Estimated by a model fitted to DFT

cubic Sc2O3, As on the O site beside Al replacing a Sc atom
functional: ML-predicted HSE06
equilibrium binding energy at the conduction band's bottom: 0.8 eV

molybdenite (MoS2) (P63/mmc), germanium substituting for molybdenum next to a titanium atom occupying a molybdenum site
functional: estimated HSE06
neutral complex dissociation energy: 0.06 eV